BaPd2Ga5 (Immm) by ML-r2SCAN → cohesive energy including spin-orbit coupling 3.6 eV per atom
AgCr4SnSe8 (F-43m) by ML-r2SCAN → cohesive energy including spin-orbit coupling 3.5 eV per atom
Zr8Ba2As (C2/m) by ML-r2SCAN → cohesive energy including spin-orbit coupling 4.8 eV per atom
TaVW (C2/m) by ML-r2SCAN → cohesive energy including spin-orbit coupling 6.7 eV per atom
InICl2 (P-1) by ML-r2SCAN+rVV10 → cohesive energy including spin-orbit coupling 2.7 eV per atom
Tl2S3 (R3m) by ML-r2SCAN → cohesive energy including spin-orbit coupling 2.5 eV per atom
Pd8Bi2Se (C2/m) by ML-r2SCAN → cohesive energy including spin-orbit coupling 3.7 eV per atom
ordered Cs0.5K0.5SbS2 (C2) by ML-r2SCAN → cohesive energy including spin-orbit coupling 3.1 eV per atom